A fitted model's guesses for known or invented materials.

Pr₅Hg₃(110) slab (space group Pbam) by an ML model of the study of adsorption in HSE06 (starting from r²SCAN+rVV10's structures) => E_ads(O) from HSE06 -3.0 eV
MoMn₄Ir (space group F4̄3m) by ML-DFT (r2SCAN) => unscreened plasma frequency 2.2 eV
HZr4N6 (space group Cm), (11-2) surface by an ML model of the study of adsorption in HSE06+D4 (starting from r²SCAN's structures) => E_ads of CO (HSE06+D4) -1.6 eV
Ag2Au2InGe (space group P-4m2) by ML-DFT (r2SCAN) => estimated band gap 0.0 eV
Ir (100)/monolayer HfSe₂ junction by ML-r²SCAN+rVV10 with HSE06 band edges (remark: this method failed a lab check) => n-type Schottky barrier 0.5 eV
P₂InTe₄ (space group R3̄m) by ML-PBEsol+SOC => resistivity ρ at 300 K 90 uOhm cm
amorphous Si94Ca6 oxide by ML-r²SCAN+rVV10 (remark: a learned potential made the glass) => mass density ρm 2.3 g/cm3
Fm-3m Li2O(111) on Fd-3m C(111) by ML-r²SCAN+rVV10 (remark: this method failed a lab check) => W_sep 1.2 J/m²